Learned estimates of DFT results:

When PbSe(100) on a BaSnO3(110) substrate, coincidence cell 4 is calculated with ML-r2SCAN+rVV10 with HSE06 band edges, the valence band offset (PbSe relative to BaSnO3) is 2.91 eV.